Estimates, from a fitted model

Table. ML-estimated formation enthalpy [eV/atom].
rhombohedral SrY (space group R-3m), -0.01
Eu<sub>3</sub>CsBr<sub>9</sub>, -2.2
CdRe<sub>3</sub>O, -0.22